Estimated by a model fitted to DFT

crystal & symmetry & system & functional & result \\
\hline
4H-SiC & P63mc & Au on C's site next to P on Si's site & surrogate hybrid DFT (HSE06) & binding energy E$_b$ for ($\mathrm{Au_{C}}$–$\mathrm{P_{Si}}$)$^{•}$ from $\mathrm{Au_{C}}^{×}$ + $\mathrm{P_{Si}}^{•}$ (positive = bound) 0.99 eV \\
sphalerite ZnSe & - & interstitial K atom complexed with a Zr substitutional on Zn ($\mathrm{K_{i}}$–$\mathrm{Zr_{Zn}}$) & surrogate hybrid DFT (HSE06) & binding energy E$_b$ for ($\mathrm{Zr_{Zn}}$–$\mathrm{K_{i}}$)$^{•••}$ from $\mathrm{Zr_{Zn}}^{••}$ + $\mathrm{K_{i}}^{•}$ (positive = bound) -0.68 eV \\
diamond cubic Si & Fd-3m & B on Si's site next to Ga on Si's site & ML-estimated hybrid DFT (HSE06) & binding energy E$_b$ for ($\mathrm{B_{Si}}$–$\mathrm{Ga_{Si}}$)′ from $\mathrm{B_{Si}}$′ + $\mathrm{Ga_{Si}}$′ + h⁺ (positive = bound) -0.02 eV \\
bixbyite In$_2$O$_3$ & No. 206 & S substitutional on O complexed with a Ca substitutional on In ($\mathrm{S_{O}}$–$\mathrm{Ca_{In}}$) & ML-predicted hybrid DFT (HSE06) & binding energy E$_b$ for ($\mathrm{Ca_{In}}$–$\mathrm{S_{O}}$)′ from $\mathrm{Ca_{In}}$′ + $\mathrm{S_{O}}^{×}$ (positive = bound) 0.06 eV \\
h-BN & P63/mmc & Ca on B's site next to I on N's site & ML-hybrid DFT (HSE06) & binding energy E$_b$ for ($\mathrm{Ca_{B}}$–$\mathrm{I_{N}}$)$^{×}$ from $\mathrm{Ca_{B}}$′ + $\mathrm{I_{N}}^{•}$ (positive = bound) 2.51 eV \\
monoclinic HfO$_2$ & - & Ti substitutional on Hf complexed with a Cd substitutional on Hf ($\mathrm{Ti_{Hf}}$–$\mathrm{Cd_{Hf}}$) & ML-hybrid DFT (HSE06) & binding energy E$_b$ for ($\mathrm{Cd_{Hf}}$–$\mathrm{Ti_{Hf}}$)′′ from $\mathrm{Cd_{Hf}}$′′ + $\mathrm{Ti_{Hf}}^{×}$ (positive = bound) 0.29 eV \\
α-quartz SiO2 & P3221 & Ag on Si's site next to interstitial N & estimated hybrid DFT (HSE06) & binding energy E$_b$ for ($\mathrm{Ag_{Si}}$–$\mathrm{N_{i}}$)$^{••}$ from $\mathrm{Ag_{Si}}^{•}$ + $\mathrm{N_{i}}^{•}$ (positive = bound) 2.57 eV \\
wurtzite GaN & - & interstitial Li atom complexed with an interstitial Cl atom ($\mathrm{Li_{i}}$–$\mathrm{Cl_{i}}$) & ML-estimated hybrid DFT (HSE06) & binding energy E$_b$ for Fermi level at the valence band maximum (positive = bound) -0.06 eV \\
HfZrO$_4$ & No. 7 & interstitial Na atom complexed with a Mg substitutional on Zr ($\mathrm{Na_{i}}$–$\mathrm{Mg_{Zr}}$), atomically ordered alloy & ML-estimated hybrid DFT (HSE06) & binding energy E$_b$ for ($\mathrm{Mg_{Zr}}$–$\mathrm{Na_{i}}$)$^{•}$ from $\mathrm{Mg_{Zr}}^{×}$ + $\mathrm{Na_{i}}^{•}$ (positive = bound) 0.65 eV \\
theta-Al$_2$O$_3$ & - & Na substitutional on Al complexed with a Ga substitutional on Al ($\mathrm{Na_{Al}}$–$\mathrm{Ga_{Al}}$) & ML-predicted hybrid DFT (HSE06) & binding energy E$_b$ for ($\mathrm{Ga_{Al}}$–$\mathrm{Na_{Al}}$)′ from $\mathrm{Ga_{Al}}^{×}$ + $\mathrm{Na_{Al}}$′ (positive = bound) 0.02 eV \\
beta-Ga2O3 & C2/m & Mn on Ga's site next to interstitial C & ML-estimated hybrid DFT (HSE06) & binding energy E$_b$ for ($\mathrm{Mn_{Ga}}$–$\mathrm{C_{i}}$)′ from $\mathrm{Mn_{Ga}}$′ + $\mathrm{C_{i}}^{×}$ (positive = bound) 0.43 eV \\
molybdenite (MoS$_2$) & No. 194 & interstitial F atom complexed with a Ta substitutional on Mo ($\mathrm{F_{i}}$–$\mathrm{Ta_{Mo}}$) & estimated hybrid DFT (HSE06) & binding energy E$_b$ for ($\mathrm{Ta_{Mo}}$–$\mathrm{F_{i}}$)′′ from $\mathrm{Ta_{Mo}}$′ + $\mathrm{F_{i}}$′ (positive = bound) -0.32 eV \\
alpha-quartz GeO$_2$ & - & Te substitutional on O complexed with a Ta substitutional on Ge ($\mathrm{Te_{O}}$–$\mathrm{Ta_{Ge}}$) & surrogate hybrid DFT (HSE06) & binding energy E$_b$ for ($\mathrm{Ta_{Ge}}$–$\mathrm{Te_{O}}$)$^{•}$ from $\mathrm{Ta_{Ge}}^{•}$ + $\mathrm{Te_{O}}^{×}$ (positive = bound) 0.25 eV \\
zinc-blende SiGe & F-43m & H on Si's site next to Se on Si's site, an ordered alloy & estimated hybrid DFT (HSE06) & binding energy E$_b$ for ($\mathrm{H_{Si}}$–$\mathrm{Se_{Si}}$)′ from $\mathrm{H_{Si}}$′′ + $\mathrm{Se_{Si}}^{•}$ (positive = bound) 1.37 eV \\
baddeleyite (ZrO$_2$) & - & Mg substitutional on Zr complexed with an In substitutional on Zr ($\mathrm{Mg_{Zr}}$–$\mathrm{In_{Zr}}$) & estimated hybrid DFT (HSE06) & binding energy E$_b$ for neutral pair from neutral constituents (positive = bound) 0.89 eV \\
zincblende GaAs & - & Si substitutional on Ga complexed with a Ca substitutional on Ga ($\mathrm{Si_{Ga}}$–$\mathrm{Ca_{Ga}}$) & estimated hybrid DFT (HSE06) & binding energy E$_b$ for Fermi level in the middle of the gap (positive = bound) 0.38 eV \\
InGaZnO$_4$ & No. 10 & interstitial Li atom complexed with an interstitial H atom ($\mathrm{Li_{i}}$–$\mathrm{H_{i}}$), atomically ordered alloy & ML-estimated hybrid DFT (HSE06) & binding energy E$_b$ for Fermi level at the valence band maximum (positive = bound) -0.17 eV \\
Si$_2$N$_2$O & No. 36 & interstitial F atom complexed with a Mg substitutional on Si ($\mathrm{F_{i}}$–$\mathrm{Mg_{Si}}$) & estimated hybrid DFT (HSE06) & binding energy E$_b$ for neutral pair from neutral constituents (positive = bound) 1.64 eV \\
wurtzite AlN & - & N vacancy complexed with a Ta substitutional on Al ($\mathrm{V_{N}}$–$\mathrm{Ta_{Al}}$) & ML-predicted hybrid DFT (HSE06) & binding energy E$_b$ for Fermi level at the conduction band minimum (positive = bound) 3.32 eV \\
C & Fd-3m & Al on C's site next to interstitial Fe & ML-predicted hybrid DFT (HSE06) & binding energy E$_b$ for ($\mathrm{Al_{C}}$–$\mathrm{Fe_{i}}$)′ from $\mathrm{Al_{C}}$′ + $\mathrm{Fe_{i}}^{×}$ (positive = bound) 0.76 eV \\
rutile TiO2 & P42/mnm & K on Ti's site next to N on O's site & ML-estimated hybrid DFT (HSE06) & binding energy E$_b$ for ($\mathrm{K_{Ti}}$–$\mathrm{N_{O}}$)′′′′ from $\mathrm{K_{Ti}}$′′′ + $\mathrm{N_{O}}$′ (positive = bound) -0.55 eV \\
sphalerite ZnTe & - & copper-on-zinc substitution adjacent to a boron-on-zinc substitution & ML-estimated hybrid DFT (HSE06) & binding energy E$_b$ for Fermi level at the conduction band minimum (positive = bound) 0.04 eV \\
rutile SnO2 & P42/mnm & Nb on Sn's site next to Nb on Sn's site & ML-hybrid DFT (HSE06) & binding energy E$_b$ for neutral pair from neutral constituents (positive = bound) -0.18 eV \\
cuprite Cu2O & - & B on Cu's site next to Si on Cu's site & ML-predicted hybrid DFT (HSE06) & binding energy E$_b$ for ($\mathrm{B_{Cu}}$–$\mathrm{Si_{Cu}}$)$^{×}$ from $\mathrm{B_{Cu}}^{×}$ + $\mathrm{Si_{Cu}}^{×}$ (positive = bound) 0.4 eV \\